None of the values below was calculated or measured; each is a machine-learned estimate of what the named method would yield. Some random noise has been added.

Property: work of separation after relaxation; system: the Ag(001)/molybdenum disilicide-type WSi2(001) junction incorporating a sheet density of 8.7e14 Zr atoms per cm² (remark: not checked against measurements); surrogate r2SCAN value: 2.4 J/m².
Density functional theory with surrogate r2SCAN puts the work of separation for Rh(001) on lithium niobate-type LiNbO3(11-20) with N at an areal density of 3.7 nm^-2 trapped beneath the film (remark: not checked against measurements) at 0.6 J/m2.
In the surrogate r2SCAN+rVV10 description of the Sn(100)/AlF3(11-20) (rhombohedral trifluoride structure) junction incorporating 2.9e14 H atoms per square centimetre (remark: this method failed a lab check: a work of adhesion's change between two substrates), the relaxed film-substrate work of separation is 0.5 J/m2.
As for the NiAl(110)/rock salt-type NbN(001) stack with H at an areal density of 5.2 nm^-2 between the layers (remark: this method has passed no lab check, and failed one on pairs that react), the interfacial work of separation (both surfaces relaxed, impurity retained by the one that binds it more strongly) with surrogate r2SCAN+rVV10 comes out at 1.3 J/m².
Modelling NiAl(110) bonded to N-ended ε-TaN-type TaN(11-21) with O at a dose of 1.4e15 cm^-2 in between (remark: not checked against measurements) with surrogate r2SCAN, one finds that the work of separation is 2.3 J/m².
Method: surrogate r2SCAN; property: film-substrate work of separation (including relaxation, with the impurity remaining on the surface where it is more stable); structure: the Os(0001)/rhenium diboride-type ReB2(11-20) boundary decorated with 0.91 ML of S (remark: not checked against measurements); value: about 2.5 J/m².
In the surrogate r2SCAN+rVV10 description of the Pt(111)/Ga2O3(100) (β-gallia structure) junction incorporating Cl impurities at 9.5e14 cm⁻² (remark: this method failed a lab check: a work of adhesion's change between two substrates), the relaxed work of separation (cost per unit area of detaching the film, with the impurity on the more favourable face) is 0.4 J/m2.
The value we adopt for the surrogate r2SCAN+rVV10 impurity-modified work of separation of TaN-ended Ta2N(11-21) (ε-Fe2N structure) covered first with H at a dose of 9.8e14 cm^-2 and then with Ag(111) (remark: this method has passed no lab check, and failed one on pairs that react) is about 1.4 J/m².
Applied to the NiAl(110)/WSi-ended W5Si3(110) (W5Si3 structure) stack with 0.42 ML of Cl between the layers (remark: not checked against measurements), surrogate r2SCAN gives the interfacial work of separation as 0.1 J/m².
In the surrogate r2SCAN+rVV10 description of an overlayer of Mo(110) on LiF(001) (rock salt structure) with S at a dose of 9.5e14 cm^-2 at the buried interface (remark: this method failed a lab check: a work of adhesion's change between two substrates), the relaxed work of separation is about 0.6 J/m2.
